Surrogate-model predictions

{"formula": "rhombohedral LaAlO3", "sg": "R-3c", "case": "nearest-neighbour pair of the K-on-Al substitution and Ge substituting for Al", "xc": "surrogate HSE06", "remark": "shallow levels aren't counted", "E(+2/+1) − E_VBM [eV]": 0.42}
{"formula": "monoclinic ZrO2", "case": "Sn in place of one Zr atom paired with interstitial Co", "xc": "surrogate HSE06", "remark": "shallow levels aren't counted", "transition level above valence band (+2/+1) [eV]": 2.68}
{"formula": "4H-SiC", "case": "Ge_Si-Pt_C complex", "xc": "surrogate HSE06", "remark": "shallow levels aren't counted", "transition level above valence band (+1/0) [eV]": 1.53}
{"formula": "hexagonal GaN", "case": "Sc at a site normally held by Ga immediately neighbouring As substituting for Ga", "xc": "ML-estimated HSE06", "remark": "shallow levels aren't counted", "ε(+2/0) above the valence band maximum [eV]": 2.46}
{"formula": "quartz-type GeO2", "case": "nearest-neighbour pair of Ga at a site normally held by Ge and Na at an interstitial site", "xc": "ML-estimated HSE06", "remark": "shallow levels aren't counted", "transition level above valence band (+1/0) [eV]": 0.66}
{"formula": "monoclinic HfO2", "case": "Sn_Hf-H_i pair", "xc": "estimated HSE06", "remark": "shallow levels aren't counted", "+1/-1 thermodynamic level (from VBM) [eV]": 3.9}
{"formula": "diamond cubic Si", "sg": "Fd-3m", "case": "interstitial Ni next to interstitial vanadium (V, which isn't a vacancy)", "xc": "ML-predicted HSE06 hybrid DFT", "remark": "shallow levels aren't counted", "(0/+) donor level above the valence band [eV]": 0.89}
{"formula": "zinc-blende GaAs", "case": "Al occupying one Ga site next to substitutional Ga on the As site", "xc": "ML-predicted HSE06", "remark": "shallow levels aren't counted", "ε(+1/0) referenced to the valence band edge [eV]": 0.15}
{"formula": "c-BN", "case": "Mn on B's site next to interstitial H", "xc": "surrogate HSE06", "remark": "shallow levels aren't counted", "ε(+1/0) above the valence band maximum [eV]": 2.07}
{"formula": "α-Al2O3", "case": "Sn_Al-Cl_i pair", "xc": "surrogate HSE06", "remark": "shallow levels aren't counted", "ε(+1/0) referenced to the valence band edge [eV]": 3.82}
{"formula": "hexagonal La2O3", "case": "missing lanthanum atom next to a Mn_i interstitial", "xc": "surrogate HSE06", "remark": "shallow levels aren't counted", "transition level above valence band (+3/+2) [eV]": 0.96}
{"formula": "Cu2O", "sg": "Pn-3m", "case": "Cl_O-Mo_Cu complex", "xc": "ML-HSE06", "remark": "shallow levels aren't counted", "transition level for 0/-1 relative to the VBM [eV]": 2}
{"formula": "2H-WSe2", "case": "Ni_i interstitial beside rhenium in place of one tungsten atom", "xc": "ML-HSE06", "remark": "shallow levels aren't counted", "transition level above valence band (+1/0) [eV]": 0.9}
{"formula": "bixbyite Y2O3", "case": "nearest-neighbor pair of a Fe atom occupying an Y site and Cl in place of one O atom", "xc": "estimated HSE06", "remark": "shallow levels aren't counted", "transition level above valence band (+1/0) [eV]": 2.65}
{"formula": "bulk 2H-MoS2", "case": "Cu_i defect next to Cl substituting for S", "xc": "surrogate HSE06", "remark": "shallow levels aren't counted", "ε(+2/+1) above the valence band maximum [eV]": 0.47}
{"formula": "α-quartz SiO2", "case": "interstitial H next to interstitial Li", "xc": "surrogate HSE06", "remark": "shallow levels aren't counted", "ε(+2/0) − E_V [eV]": 3.59}
{"formula": "hafnon (HfSiO4)", "case": "phosphorus substituting for silicon paired with substitutional zirconium on the silicon sublattice", "xc": "estimated HSE06", "remark": "shallow levels aren't counted", "transition level for +1/-1 relative to the VBM [eV]": 5.52}
{"formula": "β-Si3N4", "sg": "P63/m", "case": "complex of Sn at a Si site and a K_i interstitial", "xc": "estimated HSE06", "remark": "shallow levels aren't counted", "ε(-1/-3) − E_V [eV]": 5.66}
{"formula": "zinc-blende GaP", "case": "one Na atom in place of a host Ga atom as a nearest neighbour of the N_P substitutional defect", "xc": "ML-HSE06", "remark": "shallow levels aren't counted", "energy of the -1/-2 transition above the valence band top [eV]": 0.59}
{"formula": "fluorite CeO2", "case": "titanium substituting for cerium next to tungsten substituting for cerium", "xc": "ML-predicted HSE06", "remark": "shallow levels aren't counted", "-1/-2 thermodynamic level (from VBM) [eV]": 3.43}
{"formula": "C-type Sc2O3", "case": "Co_i-H_i complex", "xc": "ML-estimated HSE06", "remark": "shallow levels aren't counted", "ε(0/-1) referenced to the valence band edge [eV]": 5.12}
{"formula": "wurtzite AlN", "case": "interstitial K next to a single Hf atom replacing Al", "xc": "surrogate HSE06", "remark": "shallow levels aren't counted", "transition level above valence band (+2/+1) [eV]": 4.15}
{"formula": "bixbyite In2O3", "sg": "Ia-3", "case": "As_O-F_O complex", "xc": "ML-predicted HSE06", "remark": "shallow levels aren't counted", "location of ε(+2/0) above the valence band edge [eV]": 1.62}
{"formula": "diamond", "case": "Ge on C's site next to Zn on C's site", "xc": "ML-HSE06", "remark": "shallow levels aren't counted", "position of the +1/0 level above the VBM [eV]": 0.29}
{"formula": "germanium", "case": "Ni interstitial immediately neighbouring a single Cl atom replacing Ge", "xc": "estimated HSE06", "remark": "shallow levels aren't counted", "transition level above valence band (+2/+1) [eV]": 0.1}
{"formula": "InGaZnO4", "sg": "P2/m", "case": "Ga-on-Zn substitution next to substitutional S on the O site, an ordered alloy", "xc": "surrogate HSE06", "remark": "shallow levels aren't counted", "position of the +5/+3 level above the VBM [eV]": 0.1}
{"formula": "monoclinic Ga2O3", "case": "nearest-neighbor pair of C replacing an O atom and C replacing a Ga atom", "xc": "surrogate HSE06", "remark": "shallow levels aren't counted", "(+3/+1) level measured from the valence band maximum [eV]": 2.5}
{"formula": "rock-salt MgO", "case": "nearest-neighbor pair of Sn at a Mg site and substitutional Re on the Mg sublattice", "xc": "ML-predicted HSE06", "remark": "shallow levels aren't counted", "0/-1 level relative to the VBM [eV]": 5.74}
{"formula": "rutile TiO2", "case": "Al_Ti-Y_Ti pair", "xc": "surrogate HSE06", "remark": "shallow levels aren't counted", "transition level above valence band (0/-2) [eV]": 0.69}
{"formula": "zinc-blende ZnSe", "case": "interstitial Be beside a V_Se vacancy", "xc": "estimated HSE06", "remark": "shallow levels aren't counted", "(+4/+2) level measured from the valence band maximum [eV]": 0.23}
{"formula": "SiGe, ordered as zinc blende (the real alloy is random)", "case": "Sb atom occupying a Si site next to Se replacing a Ge atom", "xc": "surrogate HSE06", "remark": "shallow levels aren't counted", "location of ε(+1/0) above the valence band edge [eV]": 0.98}
{"formula": "wurtzite BeO", "case": "1NN complex of the N interstitial with Sr at a site normally held by Be", "xc": "ML-HSE06", "remark": "shallow levels aren't counted", "+2/+1 ionization level above the VBM [eV]": 1.26}